Values estimated by a neural network for real and hypothetical materials (not simulated directly):

ML-r2SCAN meta-GGA predicts that VZn₃AgSn₃O₁₂ in C2/m, No. 12 has an energy offset between the first and second valence bands of 0.037 eV. ML-r2SCAN+rVV10 predicts that La₂YMgClO₅ in Pcca, No. 54 has an energy offset between the first and second valence bands of 0.004 eV.